Machine-learning estimates, not calculations

Within ML-estimated HSE06, one Li atom in an interstitial position adjacent to the Li interstitial in m-HfO2 is found to have a binding energy of the neutral pair of 0.76 eV.
Within ML-estimated HSE06, the Na-on-Ga substitution paired with the Mg-on-Ga substitution at nearest-neighbour distance in zinc-blende GaP (remark: shallow levels aren't counted) is found to have a transition level for 0/-1 relative to the VBM of 0.18 eV.
Within estimated HSE06, Te on the O sublattice with the Hf interstitial as its nearest neighbour in HfZrO4 (space group Pc) (an ordered alloy) is found to have a binding energy at E_F = the conduction band's bottom of 0.6 eV.
Vacancy-assisted Ga on Ag sites (with V_Ag) in Ag (space group Fm-3m) (fcc) was studied in ML-estimated r2SCAN, where its activation energy for migration equals 0.7 eV.
Within ML-estimated HSE06, the K_Ga-N_i complex in wurtzite GaN is found to have a binding energy (positive if they attract) (Fermi level at the valence band's top) of 1.92 eV.
As on N's site next to Be on Al's site in wurtzite AlN (space group P63mc) was studied in ML-HSE06, where its fixed-charge binding energy for As_N(+3) + Be_Al(0) + h⁺ → As_N–Be_Al(+4) equals 3.08 eV.
Within surrogate HSE06, the Al_La-Sn_La complex in hexagonal La2O3 is found to have a binding energy (positive if they attract) (Fermi level at mid-gap) of 0.29 eV.
Within estimated HSE, Si-site Ba neighboring vanadium at an interstitial site in sinoite (disilicon dinitride oxide) is found to have a binding energy of the complex for (Ba_Si–vanadiumᵢ) (q = -2) from Ba_Si (q = -2) + vanadiumᵢ (q = 0) (positive = bound) of 0.75 eV.
The Zn-on-Sr substitution adjacent to a single H interstitial in tetragonal SrTiO3 (space group I4/mcm) was studied in surrogate HSE06 (remark: shallow levels aren't counted), where its ε(+1/-1) measured down from the conduction band edge equals 0.14 eV.
P on In's site next to interstitial C in bixbyite In2O3 was studied in ML-HSE06, where its E_B (neutral) equals 2.65 eV.
Within ML-predicted r2SCAN, Zr(B) diffusing via V(B) in charge state +2 in BAs (zinc-blende) is found to have a hopping barrier for long-range diffusion of 4.08 eV.
Within estimated HSE06, B on Zn's site next to interstitial Co in zinc-blende ZnSe is found to have a binding energy of the +3 complex of -0.45 eV.